1. CsFeS2 (Immm): ML-r2SCAN clamped-ion permittivity ε_∞ computed with the r2SCAN functional 4.71
2. V₂Te₂O₉ (Fdd2, orthorhombic): ML-HSE06 clamped-ion dielectric permittivity ε(∞) 4.53
3. Ba₂SbCl (R3̄m, rhombohedral): ML-r2SCAN clamped-ion permittivity ε_∞ computed with the r2SCAN functional 5.93
4. FrHg2I5 (P21/m): ML-r2SCAN clamped-ion permittivity ε_∞ computed with the r2SCAN functional 4.70